Q: What does ML-HSE06 + spin-orbit coupling give for the junction between Al0.6875In0.3125As and InP0.875As0.125 on InP(001) (remark: this method failed a lab check)?
A: The Ec(InAs0.125P0.875) - Ec(In0.3125Al0.6875As) is -0.55 eV.

Task: estimate the ML-r2SCAN+U and HSE06 result for tetragonal Li6FeO4 (P-4n2).
Answer: high-frequency dielectric constant 3.09

Q: What does ML-r2SCAN+U give for monoclinic MnNbO4 (C2/m) (remark: without LO-TO splitting)?
A: The top zone-centre optical mode is 907 cm^-1.

Q: What does ML-r2SCAN+rVV10 give for P-3m1 TiSe2(0001) on R-3m RbDyS2(0001), fit 2 (remark: this method failed a lab check)?
A: The ideal work of separation (W_sep) is 0.41 J m-2.